Surrogate-model predictions

* I4/mmm TiH2(101) on Fm-3m SrO(100): surrogate r²SCAN+rVV10 (remark: this method failed a lab check: work of separation) work of separation 0.73 J/m²
* bcc Cr(110) on hexagonal V₂AlC(0001): surrogate r²SCAN+rVV10 work of separation 4.88 J/m²
* Ru(0001)–CaWO₄(001) (scheelite structure) interface: surrogate r²SCAN+rVV10 (remark: this method failed a lab check: a work of adhesion's change between two substrates) work of separation 0.94 J/m²
* Fe(110) on B2O3(01−11) (trigonal boria structure): surrogate r²SCAN+rVV10 (remark: this method failed a lab check: a work of adhesion's change between two substrates) work of separation 0.79 J/m²
* Fm-3m K2S(110) on Fm-3m Cs2ZrCl6(110): surrogate r²SCAN+rVV10 work of separation 0.23 J/m²
* α-W(111) on rhombohedral As(0001): surrogate r²SCAN+rVV10 work of separation 2.82 J/m²
* Im-3m Mo(110) on F-43m ScPtSb(110): surrogate r²SCAN+rVV10 (remark: this method failed a lab check: work of separation) work of separation 3.61 J/m²
* Cmcm CrB(111) on Fm-3m KBr(100): surrogate r²SCAN+rVV10 (remark: this method failed a lab check: work of separation) work of separation 0.44 J/m²